MnO4Si (I-4m2, #119)
functional: ML-r2SCAN, quasi-harmonic to first order
mean linear thermal expansion at 300 K by r2SCAN: 3.5 10⁻⁶/K

BaGe8La7Si8 (C2/m, #12)
functional: ML-hybrid DFT (HSE06)
estimated band gap: 0.00 eV

SrV8ZnGa2Sn (Cmcm)
functional: ML-DFT (r2SCAN)
formation energy: -0.18 eV per atom

SrTiO3/CaxPb1−xSnO3 (x = 0.5) interface (substrate: PrScO3(001))
functional: an ML model of a dielectric-dependent hybrid + SOC
remark: this method failed a lab check
hole barrier from the first layer into the second: -0.34 eV

In3PS3 (Cm, #8)
functional: ML-r2SCAN+rVV10
mean electron effective mass: 0.190 electron masses

CaHfTeO6 (Pna21), Si on Hf's site
functional: ML-hybrid DFT (HSE06)
remark: further charges may be stable
transition level above valence band (+1/0): 1.09 eV

Cs2LaSe (P4/nmm, #129)
functional: ML-DFT-PBEsol
bulk modulus: 10.1 GPa

double-layer SnSb2Te4
functional: ML-r2SCAN+rVV10
remark: this method failed a lab check
work of separation: 0.326 J/m²

GaN4Y3 (Pmn21, #31)
functional: ML-DFT (r2SCAN)
formation energy: -1.46 eV per atom

KTiCl3 (I4/mmm)
functional: ML-r2SCAN+U+rVV10
hole mass: 7.0 m_e

F3H9N2O3SSi9 (P21, #4)
functional: ML-r2SCAN+rVV10
mean electron effective mass: 2.8 electron masses

Ti2(PO4)2(SeO4) (Cc)
functional: ML-DFT (r2SCAN)
mean electron effective mass: 7.2 electron masses

MgPd(100) [Pm-3m]/Ba3SiO5(112) [I4/mcm] interface
functional: ML-r2SCAN+rVV10 with HSE06 band edges
remark: this method failed a lab check
electron barrier: 3.30 eV

Gd2ZrO5 (P21/c), temperature: 300
functional: ML-DFT (r2SCAN)
mean lattice thermal conductivity with one isotope of each element at 300 K by the Boltzmann equation in r2SCAN: 1.82 W/(m K)

P4/mbm Ta3B2(111) on P42/mnm SnO2(110), fit 3
functional: ML-r2SCAN+rVV10
remark: this method failed a lab check
work of separation: 2.97 J/m²

GaSb/CdS1−xSex (x = 0.375) interface (substrate: In0.25Al0.75Sb(001))
functional: ML-HSE06 + SOC
remark: this method failed a lab check
electron barrier from the first layer into the second: -0.44 eV

monolayer GaTe on Os(10-10)
functional: ML-r2SCAN+rVV10
unrelaxed work of separation: 1.57 J/m²

Co3O4 (P21/c, #14), (100)-oriented surface, from the bulk band edges
functional: ML-r2SCAN+rVV10
ionization potential: 5.43 eV

H16O4Sc9 (P-1, #2)
functional: ML-r2SCAN+rVV10
formation energy: -1.40 eV per atom

Sm7Ag6Sb7TeS23 (P1), (001) surface
functional: ML-DFT (r2SCAN)
remark: 4f levels left out
ionization potential: 5.47 eV

Y2Ag2Al3 (C2/m)
functional: ML-DFT (r2SCAN)
estimated band gap: 0.00 eV

Al2O4Sr (P-31m, #162)
functional: ML-r2SCANh
static dielectric constant: 8.7

TbMg(100) [Pm-3m] on CdF2(110) [Fm-3m], coincidence cell 2
functional: ML-r2SCAN+rVV10
remark: this method failed a lab check
work of separation: 4.09 J/m²

BeCuGeNaO4 (I-4, #82)
functional: ML-r2SCAN+rVV10
shear modulus: 47.2 GPa